| compound | space group | functional | shear modulus [GPa] |
|---|---|---|---|
| HfMg3V2Ni3O10 | I4mm | ML-DFT (r2SCAN) | 99 |
| Dy2Y6ZnGa2Te16 | Pnma | ML-DFT (r2SCAN) | 21.1 |
| TlScHf2N2 | P63/mmc | ML-DFT (r2SCAN) | 108 |
| Y3Sb2Te | P63/mmc | ML-r²SCAN+rVV10 | 39.8 |
| Ba2Zn3Si2Pt2Au3 | Cm | ML-DFT (LDA) | 28.1 |
| Ni6SrP4 | Amm2 | ML-DFT (r2SCAN) | 58 |
| NaNiCo3O8 | P-1 | ML-r²SCAN+U | 41.8 |
| Sr2AuIn | P21/m | ML-DFT (r2SCAN) | 12.4 |
| NaGeAs | P4mm | ML-DFT (r2SCAN) | 18.5 |
| YAg9In2 | P4/mmm | ML-DFT (r2SCAN) | 23.8 |
| Sr2CuAu4Ge3 | P-4m2 | ML-DFT (r2SCAN) | 24.1 |
| CeScMo2O8 | P-3m1 | ML-DFT (r2SCAN) | 25.7 |
| La3GeTeS7 | P63 | ML-DFT (r2SCAN) | 25.0 |
| Mg2Ga2PN5 | P21 | ML-DFT (r2SCAN) | 99 |
| Ag2BeSiS4 | I-4 | ML-DFT (r2SCAN) | 23.3 |
| Ca7Sb3N2 | I4/mmm | ML-r²SCAN+rVV10 | 33.9 |